Approximate values from a learned model for materials that may not exist (not calculations):

## tetragonal platinum antimonide (Pt₄Sb) (space group I4/m, No. 87)
ML-r²SCAN results
zero-point vibrational energy: 19.3 meV atom⁻¹

## tetragonal yttrium gallium indium oxide (Y₂GaInO₇) (space group I4̄2m, No. 121)
ML-r²SCAN results
electron mass parallel to the c-axis: 1.19 mₑ

## hexagonal beryllium iron arsenide (BeFe₂As₂) (space group P6₃mc, No. 186)
ML-r²SCAN results
elastic constant C33: 153 GPa

## CrMn2Pd (space group I-4m2)
ML-r²SCAN results
visible light transmission (VLT) through a 10 nm film: 24.4 %

## tetragonal ScAu₂Ga intermetallic (space group I4mm, No. 107)
ML-r²SCAN results
Poisson's coefficient ν: 0.405

## trigonal ordered Ga₀.₅Sc₀.₅N (space group P3m1, No. 156)
ML-r²SCAN results
hydrostatic pressure coefficient of the energy gap: 14 meV/GPa

## orthorhombic VRhGa₂ intermetallic (space group Imma, No. 74)
ML-r²SCAN results
ρλ product along the least favorable axis: 29.3 ×10⁻¹⁶ Ω m²

## tetragonal palladium aluminum chromium oxide (PdAlCrO₆) (space group P4₂nm, No. 102)
ML-r²SCAN results
predicted slope of E_g versus the natural logarithm of volume: -0.69 eV

## tetragonal ordered Cs₂MgGe₀.₅Si₀.₅Te₄ (space group P4̄2m, No. 111)
ML-r2SCAN+rVV10 results
crystallographic density D_x: 4.61 g/cm3

## N16H15 (space group P-1)
ML-r2SCAN with spin–orbit coupling results
E_g (r2SCAN+SOC): 2.61 eV

## In0.25Al0.75As0.3125P0.6875/Al0.875Ga0.125As on In0.3125Al0.6875As0.875P0.125(001)
ML-HSE06 with spin–orbit coupling results
predicted bandgap of Al₀.₈₇₅Ga₀.₁₂₅As: 1.79 eV

## tetragonal francium magnesium antimonide (FrMgSb) (space group P4/nmm, No. 129)
ML-r2SCAN+rVV10 results
m*_DOS,h: 2.31 mₑ

## tetragonal MgO₄S(130) surface (space group I4₁/a, No. 88), from the bulk band edges
ML-HSE results
E_vac − E_CBM: 1.53 eV

## orthorhombic PSbSe₄Sn₄ (space group Pmmm, No. 47)
ML-r²SCAN results
E_coh: 3.16 eV per atom

## V(110)/MoSi₂(110) interface
ML-r2SCAN+rVV10 results
interfacial distance: 2.06 angstrom

## PtCr2O8 (space group C2/m)
ML-r²SCAN results
hydrostatic pressure coefficient of the energy gap: -15 meV/GPa